ML-DFT-r2SCAN predicts that the (110) SrGa surface [#63] has a work function of 2.22 eV.
ML-r2SCAN+rVV10 gives the Ni(100)/1L-InSe contact a unrelaxed work of separation of 1.88 J/m².
an ML model of a learned potential predicts that amorphous Si41Se59 has a density of 3.06 g/cm³.
ML-r2SCAN+rVV10 gives Os(0001) in contact with VSi-terminated A15-structured V3Si(001) (remark: this method failed a lab check) a work of separation of 5.30 J/m².
ML-DFT-r2SCAN predicts that ZnO(0001) with a TaNi2Ga overlayer has an interface energy of 0.04 J/m².
ML-DFT-r2SCAN predicts that Ag2Ni3Ge [#166] has a plasma frequency of 4.29 eV.
ML-r2SCAN+rVV10 gives anti-Ruddlesden–Popper Ca4Bi2O(001) with a cubic Ca3SnO(110) overlayer (remark: this method failed a lab check) a work of separation of 0.79 J/m².
ML-DFT-r2SCAN gives La5Ge2N6 [#12] a plasma energy in r2SCAN of 1.77 eV.
ML-r2SCAN with hybrid band edges gives amorphous Sc0.8B0.2O1.5 on 4H-SiC (remark: a learned potential made the glass; this method failed a lab check) an electron barrier of 0.94 eV.
ML-r2SCAN+rVV10 gives amorphous Lu85H15 (at.%, mass density 2.260 g cm⁻³) (remark: a learned potential made the glass) a Young's modulus of 58 GPa.
ML-DFT-r2SCAN predicts that amorphous Si0.93La0.07O1.31N0.437 (remark: a learned potential made the glass) has a predicted gap with tail states of 3.47 eV.
ML-r2SCAN+D3 gives amorphous Sn48Si6Se29Te17 (remark: a learned potential made the glass) a predicted gap without tail states of 1.30 eV.
ML-r2SCAN with HSE06 band edges predicts that InAlP2(001) with an Y3Au2 overlayer (remark: this method failed a lab check) has an electron barrier of 0.78 eV.
ML-DFT-r2SCAN gives amorphous (Ta2O5)0.287(SiO2)0.529(Y2O3)0.184 (remark: a learned potential made the glass) a static dielectric constant of 11.8.
ML-DFT-r2SCAN predicts that a neutral Ru vacancy in OsRu3 [I4/mmm] (Ru-rich) has a formation energy of 2.72 eV.
an ML model of a learned potential predicts that amorphous Ga26Sb15Se59 (at.%) has a density of 4.87 g/cm³.
ML-DFT-r2SCAN predicts that the (013) YCoTa3FeSn4 surface [#25] has a surface energy of 1.57 J/m².
ML-DFT-r2SCAN gives amorphous SiO2/HfO2 with an oxide layer of 75% Ra and 25% C (remark: a learned potential made the glass; this method failed a lab check; the HfO2 is largely crystalline) a threshold shift of -1.201 V.
an ML model of the study of a defect (r2SCAN, against HSE06's band edges) predicts that a Zr_Cu center in Cu2ZnGeS4 (copper zinc germanium sulfide) [#121] (remark: further charges may be stable) has a defect's formation energy in mid-gap, under the growth that favours it of 3.60 eV.
ML-DFT-r2SCAN gives amorphous GeO2 (remark: a learned potential made the glass) a predicted gap with tail states of 3.82 eV.
ML-r2SCAN+rVV10 with HSE06 band edges predicts that an O_Te center in SbSiTe3 [#148] (in the growth that favours it most) (remark: further charges may be stable) has a formation energy with Fermi level in mid gap of 2.29 eV.
ML-DFT-r2SCAN gives RbSm(CO3)2 [#4] a mean electron effective mass of 1.70 electron masses.
ML-r2SCANh gives P2PtO7 [#14] a predicted band gap of 2.91 eV.
ML-r2SCAN+rVV10 gives amorphous Ge32Sb26Se42 (at.%) (remark: a learned potential made the glass) a Young's modulus of 28.8 GPa.